# Properties predicted by machine learning (not calculations)

[ML-DFT-PBEsol] Y6Zn2O11 [P-3m1]: static permittivity = 16.3
[ML-DFT-r2SCAN] TiSn2Pd3O12 [P1]: static permittivity = 18.4
[ML-r2SCANh] tetragonal SrCa2BiN [P4/mmm]: static permittivity = 26.4
[ML-DFT-r2SCAN] monoclinic BaYTi3SiN7 [C2]: static permittivity = 23.0
[ML-DFT-r2SCAN] tetragonal CuHg2AlS4 [I-42m]: static permittivity = 16.0
[ML-DFT-r2SCAN] monoclinic Ca3Y2Al4O12 [Pm]: static permittivity = 16.5
[ML-HSEsol] Cs2RbMg3As3 [P21/m]: static permittivity = 11.9
[ML-DFT-r2SCAN] monoclinic lithium yttrium double molybdate [P21]: static permittivity = 12.2
[ML-r2SCAN and PBEsol+U] tetragonal calcium disulphide [I4/mcm]: static permittivity = 10.9
[ML-HSE06+D3] tetragonal silver aluminum ditelluride [I-42d]: static permittivity = 8.9
[ML-DFT-r2SCAN] Li2O [Fm-3m]: static permittivity = 7.2
[ML-r2SCAN and HSE06] monoclinic MgTa5V4O20 [Pm]: static permittivity = 32.3
[ML-r2SCAN+rVV10] tetragonal Cs8PdI6 [P4/mmm]: static permittivity = 6.7
[ML-r2SCAN and r2SCAN+rVV10] Ga2SbAs [P-4m2]: static permittivity = 15.7
[ML-DFT-r2SCAN] Cd2Sn3O8 [C2/m]: static permittivity = 9.9
[ML-DFT-r2SCAN] orthorhombic Cs7H5O2 [Immm]: static permittivity = 10.8
[ML-r2SCAN and r2SCAN+rVV10] tetragonal K4TiS4 [P42/nmc]: static permittivity = 6.49
[ML-DFT-r2SCAN] monoclinic Zn2HfF8 [C2/m]: static permittivity = 8.8
[ML-r2SCAN+U and HSE06] monoclinic SrNiF4 [Cm]: static permittivity = 8.8
[ML-DFT-r2SCAN] Tl2SrAs2O7 [P21/c]: static permittivity = 14.4
[ML-r2SCAN and r2SCAN+rVV10] monoclinic CsSeO2F [P21/m]: static permittivity = 5.98
[ML-DFT-r2SCAN] trigonal ordered CaAs0.5P0.5 [P3m1]: static permittivity = 14.2
[ML-DFT-r2SCAN] monoclinic NiAu2F8 [P21/c]: static permittivity = 4.39
[ML-DFT-r2SCAN] tetragonal Ca2InPN4 [I-4]: static permittivity = 13.8
[ML-DFT-r2SCAN] monoclinic TlSeO2F [P21/m]: static permittivity = 15.3
[ML-r2SCAN and r2SCAN+rVV10] hexagonal lanthanum tribromide [P63/m]: static permittivity = 9.2
[ML-r2SCAN+U and HSE06] tetragonal Pu(HF2)F2 [I-42m]: static permittivity = 8.9
[ML-r2SCAN+U and HSE06] Sr2MgMoS6 [F-43m]: static permittivity = 28.2
[ML-r2SCAN and r2SCAN+rVV10] orthorhombic germanium(II) telluride [Pnma]: static permittivity = 25.7
[ML-r2SCANh] GaTa3N6 [Cmc21]: static permittivity = 35.3
[ML-r2SCAN+U and HSE06] triclinic MgPdF6 [P-1]: static permittivity = 4.90
[ML-r2SCAN and r2SCAN+rVV10] monoclinic ordered Mg0.5Hg0.5As4 [P21]: static permittivity = 17.1